Crystal & Symmetry & Theory & Estimated min. direct gap (incl. SOC) [eV] \\
\hline
Y$_2$TeSe$_4$ & P2$_1$/m, monoclinic & ML-r2SCAN+rVV10 & 0.60 \\
Hf$_7$SiO$_{16}$ & C2/c, monoclinic & ML-r²SCAN & 5.06 \\